{"formula": "HfRuRhGe", "sg": "I4̄m2", "xc": "ML-r2SCAN", "incompressibility [GPa]": 219}
{"formula": "Na₂GaBO₄", "sg": "P1̄", "xc": "ML-r2SCAN", "estimated bandgap energy [eV]": 4.21}
{"formula": "a-As₁₀Ge₁₂S₄₃Te₃₅", "xc": "an ML model of a learned potential", "ρ_mass [g/cm3]": 3.99}
{"formula": "trigonal La₂O₂S (011̄1) grown on cubic Ge (110)", "xc": "ML-r2SCAN+rVV10 with HSE06 band edges", "barrier height for holes going from La₂O₂S to Ge [eV]": -2.66}